All results below come from a machine-learned surrogate that estimates what the named method would give; none is a calculation or measurement. Some random noise has been added.

When S at an interstitial site at the buried interface of Cr-covered Si(111) (remark: an idealized interface) is treated with ML-estimated r2SCAN, the segregation energy (dopant energy at the best interface site minus that inside the semiconductor) is -1.6 eV.
The ML-estimated r2SCAN value of the dopant segregation energy (positive if the dopant prefers the semiconductor interior to every interface site) for a substitutional Al atom at the buried interface of IrSi (MnP type)-covered SiGe(110) (remark: an idealized interface) is -0.9 eV.
The ML-estimated HSE06 value of the pair binding strength (energy by which the neutral pair lies below its separate neutral constituents) for the defect formed when a vacancy on the Sr sublattice captures an interstitial O atom in SrTiO3 (I4/mcm) is 0.58 eV.
The value we adopt for the ML-estimated r2SCAN relaxed work of adhesion of the Ag(111)/Fe2P-type Pd2Si(11-21) interface after the addition of a sheet density of 2.8e14 Cl atoms per cm² (remark: not checked against measurements) is about 0.8 J/m2.
Entry for Nb(110) on MgTiO3(10-14) (ilmenite structure) with a sheet density of 1.1e15 H atoms per cm² where the two meet (remark: this method failed a lab check: a work of adhesion's change between two substrates): ML-estimated r2SCAN+rVV10 relaxed interfacial work of separation = 1.3 J/m2.
The ML-estimated HSE06 pair dissociation energy (energy needed to split the neutral pair into isolated neutral defects) for the nearest-neighbour pair of Fe at an interstitial site and Bi on the Si sublattice in silicon is 0.1 eV.
For the Ag_i defect at an interface site in the In/Si(110) stack (remark: an idealized interface), the ML-estimated r2SCAN interface segregation energy (lowest-energy interface site minus semiconductor bulk site) is -2.4 eV.
Property: bulk-to-interface segregation energy; system: a substitutional Sb atom at the interface of Si(111) with an overlayer of Hf5Ge3 (remark: an idealized interface); ML-estimated r2SCAN value: -0.9 eV.
With the ML-estimated HSE06 functional, the defect-pair binding energy (all species neutral, positive for attraction) for the 1NN complex of an interstitial Cr atom with P at a site normally held by Cd in CdTe (F-43m) works out to about 2.9 eV.
Using ML-estimated HSE06, we find that the binding energy (cost of moving the two defects far apart, all species neutral) for one Zr atom in place of a host Ge atom as a nearest neighbour of the Sr-on-Si substitution in SiGe, ordered as zinc blende (the real alloy is random) is 2.3 eV.
ML-estimated HSE06 pair binding energy (neutral charge states, negative if unbound) for Si containing substitutional Ge and one Co atom in an interstitial position as nearest neighbours: 0.00 eV.
For the relaxed separation work of rhombohedral MoB2-type MoB2(10-14) coated with Pd(111), with C at 0.12 monolayer coverage at the boundary (remark: this method has passed no lab check, and failed one on pairs that react), ML-estimated r2SCAN+rVV10 yields 3.7 J/m2.
Turning to the complex formed when interstitial Hf joins a vacancy with four Sb on neighbouring lattice sites in Si (Fd-3m), the ML-estimated HSE06 attachment energy (one extra neutral interstitial joining a neutral cluster, positive if bound) amounts to 1.4 eV.
If you need the pair dissociation energy (energy needed to split the neutral pair into isolated neutral defects) for As substituting for N and substitutional Ag on the Ga site in adjacent positions in the wurtzite GaN lattice, ML-estimated HSE06 gives 1.2 eV.
Our ML-estimated r2SCAN+rVV10 estimate of the relaxed interfacial work of separation for the interface between Ni(001) and zinc blende-type SiC(110) containing 1.2e15 atoms/cm² of O (remark: this method failed its lab check) is about 2.6 J/m².
Note on the 1NN complex of Nb substituting for Ge with an extra Ag atom between lattice sites in SiGe (remark: all defects neutral): pair binding energy with ML-estimated HSE06 is 2.1 eV.
